Approximate values: calculated results with some random noise added.

System: nitrogen on the oxygen site in cubic scandia (No. 206); functional: approximate r2SCAN; metastable (+1/0) CTL above the VBM: about 0.92 eV.
Based on approximate r2SCAN, the relative energy of the most stable configuration found at 4.34 Å separation (q = 0, closest pair set to zero) for fluorine on the oxygen site adjacent to lanthanum on the hafnium site in hafnia (HfO$_2$) (No. 29) is estimated at about 0.07 eV.
Approximate HSE06 puts the E$_{seg}$ (from bulk Si) for interstitial Na at the Si/Si$_{0.75}$Ge$_{0.25}$(001) interface (1.66×10¹⁴ cm⁻²) (remark: the alloy is an ordered stand-in) at -0.1 eV.
At the approximate PBE0 level, the (0/−1) CTL above the VBM for niobium on the zirconium site adjacent to the fluorine interstitial in monoclinic zirconium dioxide (No. 14) (remark: Nb_Zr–F_i can rearrange into a lower defect) is 4.0 eV.
We report the approximate HSE06 segregation energy from bulk InP for bismuth sitting on arsenic or phosphorus sites where the In$_{0.5}$Al$_{0.5}$As layer meets the underlying InP(001) (1.43×10¹⁴ cm⁻²) as about -0.1 eV.
Next is the Ga$_{0.0625}$In$_{0.9375}$P/Ga$_{0.875}$In$_{0.125}$As heterojunction (substrate: InP(001)), where approximate HSE06 with spin–orbit coupling puts the band offset CBM(In$_{0.125}$Ga$_{0.875}$As) − CBM(In$_{0.9375}$Ga$_{0.0625}$P) at about -0.1 eV.
For the φ$_{Bp}$ for the cubic ScS(100)/L-Mg$_2$NF(001) interface (remark: this method failed a lab check: a barrier's change between two metals on one substrate), the approximate r2SCAN+rVV10 with HSE06 band edges value is about 2.92 eV.
The approximate r2SCAN result for the (0 0 1) in-plane migration barrier (upper bound) of interstitial aluminum diffusion in ordered crystalline IGZO (triply positive) (remark: r2SCAN's barrier changed by +0.46 eV from the smaller supercell to the larger, so it may not be converged in the cell's size; In r2SCAN a form with the displaced host atom further from the guest, or the host further rearranged, lies up to 0.2 eV below the lowest compact form) is about 1.99 eV.
At the approximate HSE06 level, the E$_{seg}$ (from bulk Ge) for substitutional Tl on the Ge site at the GaAs/Ge(110) interface (1.46×10¹⁴ cm⁻²) is -0.1 eV.
Based on approximate r2SCAN, the activation energy for diffusion (E$_a$) for vacancy-assisted diffusion of substitutional copper on aluminum sites in fcc aluminum is estimated at 2.2 eV.
For a system consisting of O on As's site next to O on As's site in zinc-blende AlAs (F-43m) (remark: the host may rearrange around O_As–O_As(0)), the approximate r2SCAN E$_b$ for O$_\text{As}^{×}$ + O$_\text{As}^{×}$ ⇌ (O$_\text{As}$–O$_\text{As}$)$^{×}$ (positive means attraction) is about 1.92 eV.
When scandium sitting on gallium or indium sites where the In$_{0.5}$Ga$_{0.5}$As layer meets the underlying InP(001) (1.43×10¹⁴ cm⁻²) is treated with approximate HSE06, the segregation energy from bulk InP is 0.0 eV.
The value we adopt for the approximate r2SCAN relative energy of the most stable configuration found at 4.54 Å separation (q = -3, closest pair set to zero) of indium on the hafnium site adjacent to strontium on the hafnium site in monoclinic hafnia is 0.22 eV.
